Surrogate-model predictions

hexagonal Re(0001) on orthorhombic InGaN2(010) [wurtzite (10-10)] by estimated r2SCAN+rVV10 (remark: this method failed a lab check: work of separation) → work of separation 2.65 J/m²